Estimated by a model fitted to DFT

| crystal | symmetry | system | functional | remark | result |
|---|---|---|---|---|---|
| m-ZrO2 | - | V_O–V_Zr complex | ML-estimated HSE06 | shallow levels aren't counted | transition level ε(+/0) measured from the VBM 1.59 eV |
| rutile SnO2 | P42/mnm | Al on Sn's site next to Ca on Sn's site | estimated HSE06 | - | pairing energy for Fermi energy at the valence band edge (positive = bound) 0.89 eV |
| 4H-SiC | P63mc | La on Si's site next to interstitial Na | ML-HSE06 | - | pairing energy for Fermi energy at mid-gap (positive = bound) 0.85 eV |
| cubic C | Fd-3m | interstitial S diffusion, diamond-cubic, charge state +2 | ML-estimated r2SCAN | - | migration barrier 2.47 eV |
| MgO | - | Cl_O–V_Mg complex | estimated HSE06 | shallow levels aren't counted | transition level ε(+/0) measured down from the CBM 5.82 eV |
| Ge | - | Be_Ge–O_i complex | estimated HSE06 | - | pairing energy for Fermi energy at the valence band edge (positive = bound) 0.5 eV |
| Si | - | P_Si–Pd_Si complex | ML-HSE06 | - | pairing energy for P_Si⁺ + Pd_Si⁰ → (P_Si-Pd_Si)⁺ (positive = bound) 0.54 eV |
| cubic BAs | F-43m | Al on B's site next to As on B's site | ML-predicted HSE06 | - | pairing energy for Al_B⁰ + As_B⁺ → (Al_B-As_B)⁺ (positive = bound) 0.03 eV |